Surrogate-model predictions

Q: What does surrogate HSE06 give for the nearest-neighbour configuration of Li occupying one Al site and P occupying one O site in θ-Al2O3?
A: The binding energy (positive if they attract) (Li_Al(+1) + P_O(+4) → Li_Al–P_O(+5)) is 6.32 eV.

Task: estimate the estimated HSE06 result for Al on Cu's site next to Cd on Cu's site in Cu2O (Pn-3m).
Answer: neutral-state association energy 0.26 eV

Q: What does ML-estimated HSE06 give for Be on Al's site next to interstitial N in wurtzite AlN (P63mc)?
A: The energy gain upon Be_Al(0) + N_i(+1) → Be_Al–N_i(+1) is 2.02 eV.

Q: What does ML-estimated HSE06 give for the Be_Hf-W_Hf complex in monoclinic HfO2 (remark: shallow levels aren't counted)?
A: The 0/-1 ionization level above the VBM is 3.41 eV.

Q: What does surrogate r2SCAN give for Hf_i, q = +4 in CaF2 (Fm-3m) (fluorite-type)?
A: The hopping barrier for long-range diffusion is 2.86 eV.

Task: estimate the ML-predicted HSE06 result for N on P's site next to Se on P's site in zinc-blende GaP.
Answer: binding energy (positive if they attract) (between neutral defects) 0.04 eV

Q: What does estimated HSE06 give for P substituting for Ga paired with a single C interstitial at nearest-neighbour distance in wurtzite GaN?
A: The binding energy (positive if they attract) (P_Ga(+2) + C_i(0) → P_Ga–C_i(+2)) is 0.89 eV.

Q: What does estimated HSE06 give for a vacant Ge site beside Zn replacing a Ge atom in germanium (remark: shallow levels aren't counted)?
A: The transition level above valence band (-1/-2) is 0.29 eV.

Q: What does surrogate HSE06 give for a complex of C substituting for O and Ca replacing a Zn atom in wurtzite ZnO (P63mc)?
A: The energy lowering upon pairing, C_O(+4) + Ca_Zn(0) → C_O–Ca_Zn(+4) is 0.52 eV.

Task: estimate the ML-predicted HSE06 result for Al on Si's site next to interstitial Na in c-Si.
Answer: binding energy with the Fermi level at mid-gap 0.57 eV

Task: estimate the estimated HSE06 result for a complex of a F atom occupying an O site and Mg in place of one Be atom in wurtzite BeO.
Answer: pair binding energy (F_O(+1) + Mg_Be(0) → F_O–Mg_Be(+1)) 0.35 eV

Task: estimate the ML-HSE06 result for C on S's site next to Ti on Zn's site in zinc-blende ZnS (remark: shallow levels aren't counted).
Answer: transition level above valence band (0/-1) 2.27 eV

Task: estimate the ML-predicted HSE06 result for Be at a site normally held by Ti as a nearest neighbour of the C interstitial in rutile (TiO2) (remark: shallow levels aren't counted).
Answer: distance of the -1/-2 level below the conduction band 0.39 eV

Q: What does ML-estimated r2SCAN give for the Mg_Ta–V_Ta complex in Ta (bcc)?
A: The rate-limiting migration barrier is 0.82 eV.

Q: What does estimated HSE06 give for the first-neighbour pair formed by As at a site normally held by O and the V_La defect in A-La2O3 (remark: shallow levels aren't counted)?
A: The +4/+2 thermodynamic level (from VBM) is 1.94 eV.

Q: What does ML-predicted HSE06 give for a nearest-neighbor pair of scandium at a silicon site and barium at a silicon site in 4H-SiC (P63mc)?
A: The pair binding energy (Ba_Si(-2) + Sc_Si(-1) → Ba_Si–Sc_Si(-3)) is -0.61 eV.

Task: estimate the estimated HSE06 result for the nearest-neighbour configuration of the K-on-In substitution and substitutional F on the P site in zinc-blende InP.
Answer: binding energy (positive if they attract) (F_P(+2) + K_In(-1) → F_P–K_In(+1)) 2.15 eV

Task: estimate the ML-r2SCAN result for sulfur hopping via vacancies in YF3 (Pnma) (orthorhombic, on F's site, paired with a vacancy of F, charge -2).
Answer: rate-limiting migration barrier 1.99 eV

Q: What does surrogate DFT (r2SCAN) give for vanadium interstitial migration in ordered zinc-blende SiGe (q=+1)?
A: The migration barrier is 1.03 eV.

Q: What does surrogate HSE06 give for the B_N-Na_B complex in bulk hexagonal BN?
A: The binding energy of the pair in charge state 0 is 3.67 eV.

Q: What does estimated HSE06 give for the Sb_Sc-Te_O complex in bixbyite Sc2O3 (remark: shallow levels aren't counted)?
A: The E(+6/+4) − E_VBM is 0.51 eV.

Task: estimate the estimated HSE06 result for the 0 state of interstitially diffusing Be in WSe2 (P63/mmc) (bulk 2H).
Answer: migration barrier 1.13 eV

Q: What does ML-estimated HSE06 give for interstitial Mn immediately neighbouring Sn at a site normally held by In in crystalline InGaZnO4, with Ga and Zn ordered in rows?
A: The binding energy when E_F lies at the valence band's top is -1.48 eV.

Task: estimate the estimated HSE06 result for In on La's site next to Nb on La's site in rhombohedral LaAlO3.
Answer: charge-conserving binding energy for In_La(0) + Nb_La(-1) + e⁻ → In_La–Nb_La(-2) 0.18 eV

Task: estimate the surrogate HSE06 result for Re at a Zr site beside a Hf_Zr substitution in monoclinic ZrO2 (P21/c).
Answer: binding energy of the neutral pair 0 eV

Task: estimate the ML-predicted HSE06 result for Li on Ga's site next to Mo on Ga's site in β-Ga2O3 (remark: shallow levels aren't counted).
Answer: -1/-2 ionization level above the VBM 4.08 eV

Task: estimate the ML-predicted HSE06 result for a nearest-neighbor pair of Sn in place of one Si atom and substitutional I on the N sublattice in β-Si3N4.
Answer: equilibrium binding energy at the conduction band's bottom 0.35 eV

Task: estimate the surrogate HSE06 result for interstitial H next to interstitial K in α-quartz SiO2.
Answer: binding energy (positive if they attract) (Fermi level at mid-gap) -0.63 eV

Q: What does estimated HSE06 give for a manganese interstitial beside fluorine replacing a selenium atom in zinc-blende ZnSe (F-43m)?
A: The binding energy with pair and constituents neutral is 1.41 eV.

Q: What does ML-estimated HSE06 give for a vacancy of C next to interstitial Co in diamond?
A: The binding energy of the complex formed via v_C(0) + Co_i(+1) → v_C–Co_i(+1) is 3.79 eV.

Q: What does estimated HSE06 give for substitutional Te on the O site paired with a single Ge vacancy at nearest-neighbour distance in rutile GeO2 (P42/mnm)?
A: The fixed-charge binding energy for Te_O(+4) + v_Ge(0) → Te_O–v_Ge(+4) is 7.33 eV.

Task: estimate the ML-estimated HSE06 result for F on N's site next to Sn on Si's site in Si2N2O (Cmc21).
Answer: binding energy for F_N(0) + Sn_Si(-2) → F_N–Sn_Si(-2) 2.03 eV